Surrogate-model predictions

Fm3̄m SrCl₂(110) on a P2₁/c LaVO₄(001) substrate
functional: ML-r²SCAN+rVV10
work of separation: 0.7 J m⁻²

Cu(001) coating on LaOCl(001) (matlockite type)
functional: ML-r²SCAN+rVV10
remark: this method failed a lab check: a work of adhesion's change between two substrates
work of separation: 0.5 J m⁻²

P6₃/mmc Zr(0001) on a P6₃/mmc V₂AlC(0001) substrate
functional: ML-r²SCAN+rVV10
work of separation: 4.4 J m⁻²

Pm3̄m HoRh(110) on a P6₃/mmc Pt₂B(0001) substrate
functional: ML-r²SCAN+rVV10
work of separation: 3.5 J m⁻²

Fd3̄m Ca₂Ta₂O₇(110) on a Pnma YAlO₃(100) substrate
functional: ML-r²SCAN+rVV10
work of separation: 1.3 J m⁻²

Pm3̄m HoTl(110) on a Fd3̄m LaRu₂(110) substrate
functional: ML-r²SCAN+rVV10
work of separation: 3.1 J m⁻²

P6₃/mmc ZrNi₃(0001) on a F4̄3m CdTe(111)B substrate
functional: ML-r²SCAN+rVV10
remark: this method failed a lab check: work of separation
work of separation: 1.9 J m⁻²

P6/mmm SrPd5(0001) on Cmcm SrSn(001)
functional: ML-r²SCAN+rVV10
work of separation: 2.7 J m⁻²

Imm2 Cu₂GeTe₃(010) on a P6₃/mmc Cr₂AlC(0001) substrate
functional: ML-r²SCAN+rVV10
work of separation: 2.5 J m⁻²

C2/m TaSb₂(201̄) on a F4̄3m InAs(110) substrate
functional: ML-r²SCAN+rVV10
remark: this method failed a lab check: work of separation
work of separation: 0.7 J m⁻²

AgMg(110) on LiCl(001) (rock salt structure)
functional: ML-r²SCAN+rVV10
remark: this method failed a lab check: a work of adhesion's change between two substrates
work of separation: 0.3 J m⁻²

P6₃/mcm Hf₅Ge₃(101̄0) on a Fm3̄m Mg₂Si(110) substrate
functional: ML-r²SCAN+rVV10
remark: this method failed a lab check: work of separation
work of separation: 2.7 J m⁻²

Pnma SrSnO₃(010) on a F4̄3m InP(110) substrate
functional: ML-r²SCAN+rVV10
work of separation: 1.1 J m⁻²

Immm RbO(011) on a Fd3̄m Mg₂GeO₄(111) substrate
functional: ML-r²SCAN+rVV10
work of separation: 0.8 J m⁻²

F4̄3m CuI(111)A on a P6₃mc CdS(0001)A substrate
functional: ML-r²SCAN+rVV10
work of separation: 0.6 J m⁻²

P63/mmc Cd(0001) on Pmmn TaNi3(010)
functional: ML-r²SCAN+rVV10
work of separation: 2.9 J m⁻²

Im3̄m Ta(110) on an I4/mmm Bi₂O₂Se(112) substrate
functional: ML-r²SCAN+rVV10
remark: this method failed a lab check: work of separation
work of separation: 3.4 J m⁻²

P6₃/mmc C(0001) on an I4/mmm Pt₂Si(101) substrate
functional: ML-r²SCAN+rVV10
work of separation: 0.4 J m⁻²

Pm-3m VRh3(100) on P2/c YTaO4(001)
functional: ML-r²SCAN+rVV10
remark: this method failed a lab check: work of separation
work of separation: 2.4 J m⁻²

R3̄m MgCN₂(011̄2) on a C2/c BiVO₄(111̄) substrate
functional: ML-r²SCAN+rVV10
work of separation: 0.5 J m⁻²

I4/m Zr5Te4(110) on Cmcm BaPd(111)
functional: ML-r²SCAN+rVV10
work of separation: 1 J m⁻²

R-3c Al2O3(01-12) on Pnma BaCl2(001)
functional: ML-r²SCAN+rVV10
work of separation: 0.7 J m⁻²

P63/mcm Ta5N6(0001) on Cmcm YGe(001)
functional: ML-r²SCAN+rVV10
work of separation: 2.1 J m⁻²

I4/mcm Hf₂Ge(211) on a Pm3̄m TlBr(110) substrate
functional: ML-r²SCAN+rVV10
remark: this method failed a lab check: work of separation
work of separation: 1 J m⁻²